Output of a DFT surrogate for real and hypothetical materials (not simulated directly)

Nb6TaGe in R-3m / ML-r2SCAN meta-GGA / average linear thermal expansion coefficient at room temperature 7.1 10⁻⁶/K
Ir3Si2 in Pnma / ML-r2SCAN meta-GGA / ρ(300 K) 58 μΩ·cm
LaReO4(CO3) in P21/c / ML-r2SCAN+rVV10 / shear elastic modulus 22.1 GPa
Ti12Sb3Te in P-3, neutral Te vacancy, Te-rich / ML-r2SCAN meta-GGA / defect formation energy 3.95 eV
glassy Al0.58Ta0.42O1.92 / ML-r2SCAN with HSE06's shift (remark: a learned potential made the glass; this method failed a lab check) / estimated Tauc gap 4.92 eV
MoCaF5 in C2/c / ML-r2SCAN+U / bulk modulus B 75 GPa
Pnma BeAl2O4(101) deposited on P-3m1 SnS2(0001) / ML-r2SCAN+rVV10 (remark: this method failed a lab check) / work of separation 0.42 J/m²
La2MnTiO6 in P21/c / ML-r2SCAN meta-GGA / electronic part of the relative permittivity (ε_el) 5.40
P63/mmc K3P(10-10) on F-43m ZnS(111)B, fit 3 / ML-r2SCAN+rVV10 (remark: this method failed a lab check) / work of separation 1.15 J/m²
glassy Hf0.65Si0.35O2 / ML-r2SCAN+rVV10 (remark: a learned potential made the glass) / density ρ 6.81 g/cm³
Pb12H16Fe2N4O2S2 in Cc / ML-r2SCAN+rVV10 / formation enthalpy -0.29 eV atom⁻¹
R-3c Al2O3(0001) deposited on P-3m1 CaMg2As2(0001) / ML-r2SCAN+rVV10 (remark: this method failed a lab check) / work of separation 1.89 J/m²